Estimates for ideal, clean interfaces

Formula	Theory	Remark	Interfacial work of separation [J m-2]
CuZn(110) on RuO2(110) (rutile structure)	surrogate r2SCAN+rVV10	this method has passed no lab check, and failed one on pairs that react	2
LaCu2(0001)/cubic ZnS(110)	surrogate r2SCAN+rVV10	this method failed a lab check: work of separation	1.2